Properties predicted by machine learning for materials that may not exist (not first-principles results)

When HfRh/InAs(110) is calculated with ML-r²SCAN, the energy per unit interface area is 0.28 J m⁻². When ScNiGa2/GaN(0001) is calculated with ML-r²SCAN, the energy per unit interface area is 0.52 J m⁻². We ran ML-r²SCAN on Ca2Fe2NiAs3 (space group P63/mmc) and found that its free-carrier plasma frequency is 1.77 eV. We ran ML-r²SCAN on the (110) surface of Cu(YF4)F (space group C2/c) and found that its r²SCAN adsorption energy of O is 3.30 eV. When HgZnTe2 (11-20) (space group R3m) is calculated with ML-r2SCAN+rVV10, the valence band maximum below the vacuum level is 5.25 eV. We ran ML-HSE on RaWO3F2 (space group Ama2) (remark: without LO-TO splitting) and found that its maximum zone-center phonon frequency (no LO-TO splitting) is 978 1/cm. When the Ta(110)/orthorhombic perovskite-structured LaGaO3(120) interface is calculated with ML-r2SCAN+rVV10 with HSE06 band edges, the barrier height ΦBn is 1.73 eV. We ran ML-r2SCAN+rVV10 on melt-quenched amorphous TiO2–ZnO (62 mol% TiO2, 38 mol% ZnO) (remark: a learned potential made the glass) and found that its density is 4.49 g/cc. When Sb interstitial migration in Ni2IrSb4 (space group I4/mmm) (path: the easiest) is calculated with ML-r2SCAN on a learned potential's paths, the barrier height for migration is 0.62 eV. We ran ML-r²SCAN on Na2Cu4Mg3In (space group P-4m2) and found that its free-carrier plasma frequency is 6.00 eV. When P213 RhSi(110) on Fm-3m CaF2(111) is calculated with ML-r2SCAN+rVV10 with HSE06 band edges (remark: this method failed a lab check), the barrier height ΦBn is 3.53 eV. We ran ML-r²SCAN on Sr9Mg12Zn6In6Mo (space group P2/m) and found that its estimated energy gap is 0.00 eV.